Note: every value here is a machine-learned estimate of the named method's result; none was calculated or measured. Some random noise has been added.

ML-HSE | the Hf vacancy next to a vanadium substitutional on Hf in monoclinic hafnium oxide (P2<sub>1</sub>/c, monoclinic) | pair binding energy for neutral pair from neutral constituents (isolated defects minus complex) | 4.5 eV
If you need the interfacial dopant segregation energy for the Pd2Ge/Si(111) interface with the B_Si substitutional defect (remark: an idealized interface), ML-r²SCAN gives -0.2 eV.
The short answer is that the ML-r²SCAN interface segregation energy (referenced to the dopant inside the semiconductor, negative if the best interface site attracts it) for an extra platinum atom between lattice sites sitting between the Mo film and the Ge(111) surface (remark: an idealized interface) is -3.2 eV.
The ML-r2SCAN+rVV10 result for the relaxed film-substrate work of separation of Ag(001) deposited over boron at a coverage of 0.90 ML on VC(001) (rock salt structure) (remark: this method has passed no lab check, and failed one on pairs that react) is 2.14 J/m2.
Density functional theory with ML-HSE puts the binding energy (positive = bound) for neutral defects for a defect pair of a Hf interstitial defect and a Nb interstitial defect in AlAs at about 1.5 eV.
ML-r2SCAN+rVV10 work of adhesion (energy per area to part the interface into relaxed surfaces, leaving the impurity where the energy is lower) for an interface holding nitrogen impurities at 6.9e14 cm⁻² between Ca(111) and TiSi(210) (FeB structure) (remark: this method has passed no lab check, and failed one on pairs that react): 2.06 J/m2.
If you need the work of separation (relaxed, with the impurity staying on whichever surface gives the lower energy) for the Sn(100)-on-Al2O3(0001) (corundum structure) interface carrying oxygen at 1 monolayer coverage (remark: this method failed a lab check: a work of adhesion's change between two substrates), ML-r2SCAN+rVV10 gives 1.50 J/m2.
For the cluster binding energy (isolated neutral vacancy and dopants minus the neutral cluster) for the Ga3InV complex in Si-I, the ML-HSE value is 6.15 eV.
For reference, the ML-HSE Eb (positive if bound) for neutral pair from neutral constituents for the As_Mo–Bi_S center in 2H-MoS₂ (P6₃/mmc) is 0.78 eV.
Method: ML-HSE; property: binding energy (positive if they attract) (between neutral defects); structure: Sb on N's site next to interstitial Co in BN (F-43m); value: about 1.56 eV.
Turning to In on Ga's site next to interstitial Mn in zinc-blende GaSb (F-43m), the ML-HSE binding energy (positive if they attract) (between neutral defects) amounts to 0.3 eV.
We consider Pt on Ti's site next to Te on O's site in rutile TiO2 (P42/mnm), for which the ML-HSE pairing energy (neutral pair from neutral constituents, energy released on pairing) is 2.0 eV.
Going by ML-HSE, the pair binding energy (energy released on pairing) for neutral defects for As on S's site next to interstitial Al in 2H-MoS2 (P63/mmc) should be about 1.6 eV.
The ML-r²SCAN functional places the work of separation (relaxed separated slabs minus the joined interface, per unit area, with the impurity on its preferred side) for Ta(110) in contact with Ti5Si3(10-10) (Mn5Si3 structure) across an interface containing chromium impurities at 1.3e15 cm⁻² (remark: not checked against measurements) at about 4.39 J/m2.
ML-r²SCAN segregation energy (final minus initial energy as the dopant leaves the semiconductor interior for the best interface site) for carbon at a site normally held by Si placed at the NbN-on-Si(001) interface (remark: an idealized interface): about -0.5 eV.
According to ML-r²SCAN, the interface segregation energy for a single zinc atom replacing Si at the interface of a-Y0.8Al0.2O1.5 on Si(001) (remark: an idealized interface; a learned potential made the glass) equals 0.1 eV.
ML-HSE | an interstitial niobium atom attached to a complex of one vacancy and four Zn on adjoining lattice sites in diamond-cubic Ge (Fd-3m, #227) (remark: all defects neutral) | incremental interstitial binding energy | about 2.31 eV
